Predictions of a model fitted to DFT for known or invented materials (not first-principles results).

crystal & theory & unrelaxed work of separation [J/m²] \\
\hline
ZrSiS contact to 1L-WSSe (S side down) & ML-r²SCAN+rVV10 & 0.30 \\
monolayer SnO on Ca2N & ML-r²SCAN+rVV10 & 1.30 \\
monolayer ZrS3 on Td-WTe2 & ML-r²SCAN+rVV10 & 0.28 \\
NiAl(110) contact to 1L-MoTe$_2$ & ML-r²SCAN+rVV10 & 0.78 \\
VN(100) contact to 1L-ZrS$_3$ & ML-r²SCAN+rVV10 & 0.71 \\
Cd(10$\bar{1}$0) contact to 1L-PtSe$_2$ & ML-r²SCAN+rVV10 & 0.50 \\
NiSi$_2$(110) contact to 1L-ZrS$_2$ & ML-r²SCAN+rVV10 & 0.39 \\
Td-WTe$_2$ contact to 1L-WSi$_2$N$_4$ & ML-r²SCAN+rVV10 & 0.27 \\
Sb(0001) contact to 1L-MoSSe (S side down) & ML-r²SCAN+rVV10 & 0.26 \\
NbS$_2$ contact to 1L-PdSe$_2$ & ML-r²SCAN+rVV10 & 0.33 \\
As(01$\bar{1}$2) contact to 1L-BiOI & ML-r²SCAN+rVV10 & 0.27 \\
NiSi$_2$(111) contact to 1L-WS$_2$ & ML-r²SCAN+rVV10 & 0.35 \\
As(01$\bar{1}$2) contact to 1L-WS$_2$ & ML-r²SCAN+rVV10 & 0.36 \\
Mg(10$\bar{1}$0) contact to 1L-PtS$_2$ & ML-r²SCAN+rVV10 & 1.71 \\
monolayer PtSe2 on NbN(100) & ML-r²SCAN+rVV10 & 1.55 \\
Pd(111) contact to 1L-phosphorene & ML-r²SCAN+rVV10 & 2.81 \\
NiAl(110) contact to 1L-α-In$_2$Se$_3$ (octahedral In down) & ML-r²SCAN+rVV10 & 2.31 \\
NiAl(110) contact to 1L-GeS & ML-r²SCAN+rVV10 & 1.31 \\
Au(110) contact to 1L-PdSe$_2$ & ML-r²SCAN+rVV10 & 1.00 \\
Os(0001) contact to 1L-Bi$_2$Se$_3$ & ML-r²SCAN+rVV10 & 2.55 \\
Sc(0001) contact to 1L-SnSe & ML-r²SCAN+rVV10 & 4.24 \\
TaSe$_2$ contact to 1L-ZrSe$_2$ & ML-r²SCAN+rVV10 & 0.26 \\
In(001) contact to 1L-GeSe & ML-r²SCAN+rVV10 & 0.51 \\
Sc(0001) contact to 1L-α-In$_2$Se$_3$ (tetrahedral In down) & ML-r²SCAN+rVV10 & 6.23 \\
Rh(110) contact to 1L-phosphorene & ML-r²SCAN+rVV10 & 5.04 \\
Ni(100) contact to 1L-PbI$_2$ & ML-r²SCAN+rVV10 & 1.82 \\
RuO$_2$(110) contact to 1L-MoSi$_2$N$_4$ & ML-r²SCAN+rVV10 & 0.39 \\
monolayer arsenene on Bi(0001) & ML-r²SCAN+rVV10 & 0.30 \\
In(001) contact to 1L-PtSe$_2$ & ML-r²SCAN+rVV10 & 0.51 \\
In(001) contact to 1L-MoTe$_2$ & ML-r²SCAN+rVV10 & 0.41 \\
Nb$_2$CS$_2$ contact to 1L-PtSe$_2$ & ML-r²SCAN+rVV10 & 0.31 \\
CoSi$_2$(110) contact to 1L-WSe$_2$ & ML-r²SCAN+rVV10 & 0.51 \\